Learned estimates of DFT results for materials that may not exist (not simulated directly).

With ML-r²SCAN, we obtain for GeHf3N [Cmcm] a resistivity times mean free path along worst axis of 36.0 ×10⁻¹⁶ Ω m².

Calculations on HfSb [P4/nmm] with ML-r2SCAN+rVV10 yield a resistivity times mean free path along worst axis of 35.2 ×10⁻¹⁶ Ω m².

With ML-r²SCAN, we obtain for AgNSr4 [P2_1/c] a resistivity times mean free path along worst axis of 61 ×10⁻¹⁶ Ω m².

With ML-r²SCAN, we obtain for CaSn2Zn4 [R-3m] a resistivity times mean free path along worst axis of 31.5 ×10⁻¹⁶ Ω m².

With ML-r²SCAN, we obtain for Ag3Ni4Pd8Sc [R3m] a resistivity times mean free path along worst axis of 20.0 ×10⁻¹⁶ Ω m².

With ML-r²SCAN, we obtain for In3Sr3Y2 [Cmcm] a resistivity times mean free path along worst axis of 91 ×10⁻¹⁶ Ω m².

With ML-r²SCAN, we obtain for Au2Ca8P [C2/m] a resistivity times mean free path along worst axis of 43.5 ×10⁻¹⁶ Ω m².

Calculations on Ge2HoRu2 [I4/mmm] with ML-r²SCAN yield a resistivity times mean free path along worst axis of 19.0 ×10⁻¹⁶ Ω m².

With ML-r²SCAN, we obtain for CaCuPtSr [I422] a resistivity times mean free path along worst axis of 23.9 ×10⁻¹⁶ Ω m².

With ML-r²SCAN, we obtain for AgAlIr2Y5 [Cmce] a resistivity times mean free path along worst axis of 30.3 ×10⁻¹⁶ Ω m².

With ML-r²SCAN, we obtain for As3Pd4Sr2 [I-4m2] a resistivity times mean free path along worst axis of 43.0 ×10⁻¹⁶ Ω m².

Calculations on BTi2 [I4/mcm] with ML-r²SCAN yield a resistivity times mean free path along worst axis of 17.5 ×10⁻¹⁶ Ω m².